The following values are all machine-learning estimates of the named functional's results, rather than calculations or measurements. Some random noise has been added.

Estimated pair stabilization energy (energy saved by combining two neutral defects into a neutral complex) for the Cu interstitial immediately neighbouring Ru occupying one Si site in 3C-SiC (ML-HSE06): 2.4 eV.
With exchange and correlation described by ML-HSE06, the defect-pair binding energy for the Pt interstitial and vanadium at a site normally held by Al in adjacent positions in the α-Al2O3 lattice (remark: all defects neutral) is 2.62 eV.
The ML-HSE06 functional places the pair binding energy (energy of the isolated neutral defects minus that of the neutral pair) for a pair of adjacent defects in SrTiO3 comprising Bi at a site normally held by Ti and Be occupying one Ti site at 3.4 eV.
For a system consisting of the centre in GeO2 (P3121) resulting from the capture of interstitial Au by the Ge vacancy, the ML-HSE06 pair binding strength (energy by which the neutral pair lies below its separate neutral constituents) is 6.0 eV.
Density functional theory with ML-HSE06 puts the pairwise binding energy for one Ti atom in an interstitial position as a nearest neighbour of interstitial Al in rock-salt MgO (remark: all defects neutral) at about 3.1 eV.
Our ML-HSE06 estimate of the defect-defect binding energy for Ga2O3 with Mn at an interstitial site sitting right next to Sb occupying one O site (remark: all defects neutral) is about 2.2 eV.
If ML-HSE06 is used for Pt occupying one Hf site paired with Te on the O sublattice at nearest-neighbour distance in Hf0.5Zr0.5O2 in hafnia's polar orthorhombic form, with Hf and Zr in alternate (001) planes, the resulting defect binding energy (pair and separate parts all uncharged, positive means bound) is 2.02 eV.
Applied to a single O vacancy and Be substituting for Ce on neighbouring sites in fluorite CeO2, ML-HSE06 gives the association energy (energy released on pairing, with all species neutral) as 3.2 eV.
ML-HSE06 puts the pairing energy (isolated neutral defects minus neutral pair, positive if bound) for the nearest-neighbour pair of one Co atom in an interstitial position and an extra N atom between lattice sites in zinc-blende GaAs at about 2.1 eV.
Within the ML-HSE06 approximation, the pair stabilization energy (energy saved by combining two neutral defects into a neutral complex) for one Au atom in place of a host Sr atom in the first coordination shell of C on the Ti sublattice in SrTiO3 takes the value 1.0 eV.
Within the ML-HSE06 approximation, the neutral-pair binding energy (positive when the pair is more stable than its separate neutral parts) for the first-neighbour pair formed by a single H atom replacing P and one Sc atom in an interstitial position in zinc-blende InP takes the value 1.7 eV.
